compound	symmetry	functional	remark	estimated band gap [eV]
orthorhombic SrNdCuS3	Pnma	ML-DD-r²SCANH	4f levels left out	2.29